Formula  Space group  System  Method  Remark  Result
interface of β-Al0.25In0.5Ga1.25O3 with β-(InxGa1−x)2O3 (x = 0.25) on a (010) β-Ga2O3 substrate  -  -  an ML model of a dielectric-dependent hybrid + spin-orbit coupling  this method failed a lab check  Ev(β-Al0.25In0.5Ga1.25O3) - Ev(β-In0.5Ga1.5O3) 0.10 eV
cubic C(100) covered by cubic Mo3Ge(100)  -  -  ML-r2SCAN+rVV10 with HSE06 band edges  this method failed a lab check  electron Schottky barrier 4.18 eV
Li15Y10Sb5Te6Se4Br10  #119  -  ML-DFT (r2SCAN)  -  r2SCAN high-frequency relative permittivity 6.60
amorphous Co48Ni38B14  -  -  ML-DFT (r2SCAN)  a learned potential made the glass  mass density (ρ) 8.56 g/cc
NbSc3B4 (niobium scandium boride)  #25  -  ML-DFT (r2SCAN)  -  formation energy per atom -0.67 eV/atom
CZrO4  P2/c  (010) surface  an ML model of the study of adsorption in HSE06 (starting from r2SCAN's structures)  -  energy of adsorption of CO from the Heyd–Scuseria–Ernzerhof (HSE06) functional -0.18 eV
intermetallic Y12PtCo5  #71  (100) face  ML-DFT (r2SCAN)  -  work function 2.92 eV
defect chalcopyrite ZnAl2Se4(100) covered by cubic ScPt(110)  -  -  ML-r2SCAN+rVV10 with HSE06 band edges  this method failed a lab check  electron Schottky barrier 1.35 eV
amorphous Ge29S19Te45Se7  -  -  ML-r2SCAN+rVV10  a learned potential made the glass  mass density (ρ) 4.67 g/cc
Nb4OTe9I4  #15  -  ML-r2SCAN+rVV10  -  electron effective mass 1.82 m_e
KLi3Bi4Te6S2  #7  -  ML-r2SCAN+rVV10  without LO-TO splitting  highest optical phonon frequency at Γ 366 1/cm
Cs4O  I41/amd  (110) surface  ML-r2SCAN+rVV10  -  work function 1.77 eV
P213 CoSi(110) on F-43m BP(100)  -  -  ML-r2SCAN+rVV10 with HSE06 band edges  this method failed a lab check  electron Schottky barrier 1.28 eV
In4SeS3  #31  (210) face, from the bulk band edges  ML-DFT (r2SCAN)  -  ionization energy 5.56 eV
Nd2GaTe (neodymium gallium telluride)  #166  -  ML-DFT (r2SCAN)  -  G-modulus 26.2 GPa
TaPd3 on GaP(001)  -  -  ML-r2SCAN with HSE06 band edges  this method failed a lab check  electron Schottky barrier 1.17 eV
CuNiGeO4  Imma  (101) surface  ML-r2SCAN+U  -  ionization energy 4.92 eV
amorphous Sn57Ge27Si16 oxide  -  -  ML-r2SCAN+rVV10  a learned potential made the glass  mass density (ρ) 5.20 g/cc
NpOBr3  #62  (010) face  ML-r2SCAN+rVV10  -  ionization energy 7.14 eV
CsLiAl2Te2S2  #12  Si on the Al site  ML-hybrid DFT (HSE06)  further charges may be stable  trap level Et − Ev (+1/0) 2.21 eV
YBiMoO6 (yttrium bismuth molybdenum oxide)  #163  -  ML-hybrid DFT (HSE06)  -  estimated band gap 1.73 eV
bilayer of ThTe2Br2  -  -  ML-r2SCAN+rVV10  this method failed a lab check  separation energy per unit area 0.229 J m⁻²
Fm-3m AgBr(100) on Pnma YF3(111)  -  -  ML-r2SCAN+rVV10 with HSE06 band edges  -  Ev(AgBr) - Ev(YF3) 4.51 eV
fluorite CaF2(110) deposited on hexagonal CdSe(0001)A  -  -  ML-r2SCAN+rVV10 with HSE06 band edges  -  Ev(CaF2) - Ev(CdSe) -4.12 eV